Machine-learning estimates, not calculations

Compound  Symmetry  Case  Method  Remark  Result
anatase TiO2  I41/amd  Fe substituting for Ti adjacent to an interstitial Cr atom  ML-predicted HSE06  shallow levels aren't counted  (1+/0) thermodynamic transition level above the valence band edge 2.73 eV
bixbyite In2O3  -  C substituting for In adjacent to Mo substituting for In  ML-HSE06  shallow levels aren't counted  (4+/3+) thermodynamic transition level above the valence band edge 1.49 eV